Compound	Theory	Remark	Result
monoclinic TaTe$_{2}$(20$\bar{1}$)/tetragonal Sr$_{3}$SiO$_{5}$(101)	ML-r2SCAN+rVV10 with HSE06 band edges	this method failed a lab check	electron barrier height 3.40 eV
amorphous La$_{0.57}$Sc$_{0.3}$Ti$_{0.1}$Si$_{0.03}$O$_{x}$	an ML model of a learned potential	-	volumetric mass density 5.22 g/cc